ML-r2SCAN predicts that monoclinic Al$_{4}$As$_{5}$In (space group P2$_{1}$) has an electronic permittivity by r2SCAN of 8.8. ML-r2SCAN predicts that cubic Au$_{7}$Pt$_{3}$ (111) (space group Im$\bar{3}$m) has a work function of 5.31 eV. ML-r2SCAN with HSE06 band edges gives an oxygen-for-phosphorus substitution in trigonal CaMg$_{2}$P$_{2}$ (space group P$\bar{3}$m1) (remark: further charges may be stable) a transition level above valence band (0/-1) of 2.08 eV. ML-r2SCAN+rVV10 with HSE06 band edges gives P63mc AlN(10-10) on R-3c MgCO3(10-14) a valence offset (film less substrate) of 2.21 eV. an ML model of a learned potential gives amorphous silicon aluminum titanium oxide (Al/(Si+Al+Ti) = 0.24, Ti/(Si+Al+Ti) = 0.09) a density of 2.33 g/cm³. ML-HSE06+SOC gives the interface of Cd$_{x}$Zn$_{1-x}$O (x = 0.125) with In$_{x}$Al$_{1-x}$N (x = 0.125), pseudomorphic on AlN(0001) (remark: this method failed a lab check) a hole barrier from the first layer into the second of 0.68 eV. ML-r2SCAN predicts that tetragonal CdGa$_{2}$P$_{4}$Zr (space group I$\bar{4}$) (temperature: 300) has a mean lattice thermal conductivity with one isotope of each element at 300 K by the Boltzmann equation in r2SCAN of 12.9 W/(m K). ML-GW (G0W0@r2SCAN) predicts that monoclinic Ba$_{3}$P$_{4}$Sc$_{2}$ (space group C2/c) has a predicted band gap of 2.16 eV. ML-r2SCAN with HSE06 band edges predicts that the PdSn/Si(110) metal-semiconductor junction (remark: this method failed a lab check) has an electron barrier of 0.63 eV. ML-r2SCAN+U and HSE06 gives rhombohedral CoF$_{6}$Y (space group R$\bar{3}$) an electronic permittivity of 2.27. ML-r2SCAN predicts that La2TiO5 (space group C2/m) has a static dielectric constant of 22.0. ML-r2SCAN and r2SCAN+rVV10 gives Cs6K3AlSb4 (space group P63/mmc) an electronic permittivity of 5.97. ML-r2SCAN+rVV10 gives the PtGe$_{2}$(110)/Ba$_{2}$ZnAs$_{2}$(110) interface, lattice match 2 (remark: this method failed a lab check) a work of separation of 1.01 J/m². ML-r2SCAN predicts that the (112) surface of Dy2SnSe (space group I41/amd) has a surface energy of 0.75 J/m2. ML-HSE06 predicts that BaMg2(AsO4)2 (space group P-3) has an electronic permittivity of 2.47. ML-r2SCAN+rVV10 predicts that R-3 MnTiO3(01-12) on Cmc21 Rb2Se3(010) (remark: this method failed a lab check) has a work of separation of 0.68 J/m². ML-r2SCAN+rVV10 predicts that the CuSe$_{2}$(010)/GaP(100) interface (remark: this method failed a lab check) has a work of separation of 1.29 J/m². ML-r2SCAN+rVV10 predicts that trigonal AuBi$_{4}$PtSn$_{2}$ (space group P3m1) has a predicted band gap of 0.00 eV. ML-r2SCAN predicts that monoclinic N$_{2}$O$_{2}$SbTa (100) (space group P2$_{1}$) has an ionization potential of 6.71 eV. ML-r2SCAN predicts that Ge3As8 (space group I213) has a predicted band gap of 1.15 eV. ML-r2SCAN predicts that orthorhombic CPdZr$_{3}$ (space group Cmcm) has a predicted band gap of 0.00 eV. ML-r2SCAN+rVV10 with HSE06 band edges gives Cd(0001) on top of InTaO$_{4}$(010) (wolframite structure) an electron barrier of 1.85 eV. ML-HSE06+SOC gives the interface of InAs$_{1-x}$P$_{x}$ (x = 0.125) with MgSe$_{1-x}$Te$_{x}$ (x = 0.375), pseudomorphic on GaAs(001) (remark: this method failed a lab check) a hole barrier from the first layer into the second of 0.93 eV. ML-r2SCAN with HSE06 band edges predicts that a bromine-for-oxygen substitution in triclinic Cs$_{2}$MoO$_{12}$P$_{2}$W (space group P$\bar{1}$) (remark: further charges may be stable) has a transition level above valence band (+1/0) of 2.78 eV. ML-r2SCAN+rVV10 predicts that the GeCl$_{2}$ homobilayer (remark: this method failed a lab check) has a work of separation of 0.208 J/m². ML-r2SCAN+rVV10 predicts that monoclinic CaSbSc (space group Cm) has a bulk modulus of 51.5 GPa. ML-r2SCAN predicts that trigonal Cd1 F6 Na1 Sc1 (space group P3̄1c, No. 163) has a formation energy of -3.39 eV/atom. ML-r2SCAN predicts that Ba2ZrTiF12 (space group Ibca) has an electronic permittivity by r2SCAN of 2.43. ML-r2SCAN+rVV10 predicts that Zn(0001) on top of YPO$_{4}$(100) (zircon structure) (remark: this method failed a lab check) has a work of separation of 0.51 J/m². ML-HSE06+SOC predicts that the interface of Zn$_{x}$Cd$_{1-x}$Se (x = 0.5) with In$_{x}$Al$_{1-x}$As (x = 0.5), pseudomorphic on CdSe(001) (remark: this method failed a lab check) has a hole barrier from the first layer into the second of -0.56 eV. an ML model of a dielectric-dependent hybrid+SOC predicts that BaTiO₃/BiAl₀.₂₅Sc₀.₇₅O₃ on a (001) Sr₀.₅Ca₀.₅SnO₃ substrate (remark: this method failed a lab check) has an electron barrier from the first layer into the second of 0.89 eV. ML-r2SCAN gives monoclinic AlCa$_{2}$ (space group C2/m) a plasma frequency of 2.88 eV.